Estimates for ideal, clean interfaces

With ML-r²SCAN+rVV10, we obtain for P-3m1 TiSe2(0001) on R-3m HgIn(11-20) a work of separation of 0.65 J/m².
Calculations on orthorhombic iridium monosilicide (010) on top of rhombohedral antimony triiodide (0001) with ML-r²SCAN+rVV10 (remark: this method failed a lab check: work of separation) yield a work of separation of 0.59 J/m².
Calculations on cubic rubidium iodide (110) on top of cubic rubidium hexachloroplumbate (100) with ML-r²SCAN+rVV10 yield a work of separation of 0.23 J/m².
Calculations on cubic YZn(100) on top of tetragonal dicobalt boride (211) with ML-r²SCAN+rVV10 yield a work of separation of 3.99 J/m².
With ML-r²SCAN+rVV10, we obtain for rhombohedral zinc metagermanate (0001) on top of tetragonal Sr4P2O(101) a work of separation of 1.99 J/m².
With ML-r²SCAN+rVV10, we obtain for monoclinic tantalum oxynitride (111) on top of tetragonal barium titanate (100) a work of separation of 1.35 J/m².
Calculations on Im-3m Mo(110) on P-3m1 Ge2As2Te5(0001) with ML-r²SCAN+rVV10 (remark: this method failed a lab check: work of separation) yield a work of separation of 2.09 J/m².
With ML-r²SCAN+rVV10, we obtain for a film of copper(001) on B-terminated magnesium diboride (0001) (remark: this method has passed no lab check, and failed one on pairs that react) a work of separation of 4.16 J/m².
With ML-r²SCAN+rVV10, we obtain for bcc tantalum(100) on top of L12 NbRh3(111) a work of separation of 4.86 J/m².
Calculations on hexagonal Pt2Si3(0001) on top of hexagonal InGaO3(10-12) with ML-r²SCAN+rVV10 (remark: this method failed a lab check: work of separation) yield a work of separation of 2.19 J/m².
With ML-r²SCAN+rVV10, we obtain for rhombohedral germanium telluride (11-20) on top of cubic lithium chloride (100) a work of separation of 0.25 J/m².
Calculations on P42/nmc Nb4O5(100) on P-31m CdAs2O6(10-11) with ML-r²SCAN+rVV10 (remark: this method failed a lab check: work of separation) yield a work of separation of 3.64 J/m².
With ML-r²SCAN+rVV10, we obtain for a film of calcium(111) on palladium silicide (0001) (remark: this method has passed no lab check, and failed one on pairs that react) a work of separation of 2.25 J/m².
With ML-r²SCAN+rVV10, we obtain for cubic YZn(100) on top of cubic magnesium sulfide (100) (remark: this method failed a lab check: work of separation) a work of separation of 1.54 J/m².
With ML-r²SCAN+rVV10, we obtain for cubic ScPt3(111) on top of cubic scandium trialuminide (100) a work of separation of 3.98 J/m².
Calculations on a film of ruthenium aluminide (110) on N-terminated ε-TaN-structured tantalum nitride (11−21) with ML-r²SCAN+rVV10 (remark: this method has passed no lab check, and failed one on pairs that react) yield a work of separation of 3.32 J/m².
With ML-r²SCAN+rVV10, we obtain for L21 Co2MnAl(100) on top of tetragonal iron(II) fluoride (001) (remark: this method failed a lab check: work of separation) a work of separation of 2.1 J/m².
Calculations on cubic Co2MnGa(110) on top of C15 YPt2(110) with ML-r²SCAN+rVV10 yield a work of separation of 3.52 J/m².
With ML-r²SCAN+rVV10, we obtain for Fd-3m Pd13Te3(100) on R-3m AgInO2(01-12) (remark: this method failed a lab check: work of separation) a work of separation of 1.48 J/m².
With ML-r²SCAN+rVV10, we obtain for a film of CuZn(110) on Al-terminated Ti2AlC(0001) (remark: this method has passed no lab check, and failed one on pairs that react) a work of separation of 2.7 J/m².
Calculations on R-3m KPrO2(0001) on Cmce Ba2PdF6(100) with ML-r²SCAN+rVV10 yield a work of separation of 0.77 J/m².
Calculations on P4/mmm Ba2Nb5O9(001) on Pm-3m TbMg(100) with ML-r²SCAN+rVV10 yield a work of separation of 2.49 J/m².
With ML-r²SCAN+rVV10, we obtain for fcc cobalt(110) on top of c-BN(100) (remark: this method failed a lab check: work of separation) a work of separation of 4.41 J/m².
With ML-r²SCAN+rVV10, we obtain for R-3m Ba2PCl(0001) on P-3m1 SnSe2(0001) a work of separation of 0.19 J/m².
Calculations on tetragonal silver gallium selenide (101) on top of tetragonal nickel fluoride (110) with ML-r²SCAN+rVV10 yield a work of separation of 0.64 J/m².
Calculations on orthorhombic Ru2Si(010) on top of orthorhombic Ba2ZnBi2(011) with ML-r²SCAN+rVV10 (remark: this method failed a lab check: work of separation) yield a work of separation of 2.03 J/m².
With ML-r²SCAN+rVV10, we obtain for orthorhombic Nb2B3(010) on top of rhombohedral silver indium oxide (01-12) (remark: this method failed a lab check: work of separation) a work of separation of 2.48 J/m².
With ML-r²SCAN+rVV10, we obtain for orthorhombic strontium stannate (001) on top of orthorhombic barium zinc fluoride (010) a work of separation of 1.04 J/m².
With ML-r²SCAN+rVV10, we obtain for rhombohedral diyttrium carbide (10-14) on top of cubic LaPd3(100) a work of separation of 3.07 J/m².
Calculations on tetragonal Ta5Ge3(101) on top of fcc aluminum(111) with ML-r²SCAN+rVV10 yield a work of separation of 2.81 J/m².
Calculations on a film of aluminum(111) on nickel monosilicide (111) with ML-r²SCAN+rVV10 (remark: this method has passed no lab check, and failed one on pairs that react) yield a work of separation of 2.67 J/m².
With ML-r²SCAN+rVV10, we obtain for a film of titanium aluminide (101) on gallium nitride (11−20) (remark: this method failed its lab check) a work of separation of 2.69 J/m².